According to ML-r²SCAN+U, chromium(III) metaphosphate (CrP3O9) (No. 14) (calculated at 300 K) has a lattice thermal conductivity κ_pure of isotopically pure material of 1.89 W m-1 K-1. According to an ML model of a dielectric-dependent hybrid + spin-orbit coupling, the β-(Al0.625Ga0.375)2O3/β-(Al0.25Ga0.75)2O3 interface on β-Al0.75Ga1.25O3(010) (remark: this method failed a lab check) has a ΔE_c (β-Al0.5Ga1.5O3 relative to β-Al1.25Ga0.75O3) of -0.85 eV. According to ML-DFT (r2SCAN), Zr3TiCu3Si2Mo3 (No. 5) has an elastic shear modulus of 75 GPa. At the ML-DFT (r2SCAN) level, LiY2AgS4 (No. 10) shows an elastic shear modulus of 27.0 GPa. According to ML-HSE06 + spin-orbit coupling, the AlAs/InAlAs (In fraction 0.375) interface on Ge(110) (remark: this method failed a lab check) has a ΔE_c (In0.375Al0.625As relative to AlAs) of 0.01 eV. According to ML-DFT (r2SCAN), Rb2Bi2Ga2O7 (No. 164) (remark: without LO-TO splitting) has a maximum zone-center phonon frequency (no LO-TO splitting) of 841 1/cm. According to ML-r²SCAN+rVV10 with HSE06 band edges, a C atom occupying an O lattice site (C_O) in tritin tetraoxide (Sn3O4) (No. 14) (remark: further charges may be stable) has a (0/-1) level relative to the valence band maximum of 1.06 eV. At the ML-DFT (r2SCAN) level, ZnO(0001) covered by NbN shows an interface energy E_int of -1.77 J m-2. At the ML-hybrid DFT (HSE06) level, Ra4Ge16S27O9 (Pm) shows an estimated VBM–CBM gap of 3.42 eV. At the ML-r²SCAN+rVV10 level, the Au(110)–PtSe2 monolayer interface shows a work per unit area to rigidly separate the interface of 0.95 J m-2. According to ML-DFT (r2SCAN), Zr10NiSb4As4Ir (No. 164) (remark: without LO-TO splitting) has a maximum zone-center phonon frequency (no LO-TO splitting) of 255 1/cm. According to ML-r²SCAN on a learned potential's paths, Se migration by the vacancy mechanism in ScSe (Fm-3m) (path: the easiest) has a diffusion barrier of 1.48 eV. At the ML-DFT (PBEsol) level, V2Be3Si (No. 166) shows an electrical resistivity at 300 K of 18.4 μΩ cm. According to ML-DFT (r2SCAN), GdSn2NbV8O28 (No. 2) has a hole effective mass m_p* of 11.7 m_e. At the ML-r²SCAN+rVV10 level, Pm-3m YPt3(111) on P63/mmc Ru(0001) (remark: this method failed a lab check) shows an interface separation energy of 4.41 J m-2. At the ML-r²SCAN+rVV10 with HSE06 band edges level, Fm-3m ErAs(100) on Fd-3m Ge(110) (remark: this method failed a lab check; 4f levels left out) shows a Schottky barrier Φ_n of 0.65 eV.